Machine-learning estimates (not simulated directly)

We ran ML-r2SCAN on CsRbAu4P2 [I-4m2] and found that its integrated molar absorption coefficient of the strongest IR band is 252 km/mol.
When Hg4FeO5 [I4/m] (at 300 K) is calculated with ML-r²SCAN+U, the lattice thermal diffusivity is 0.9 mm²/s.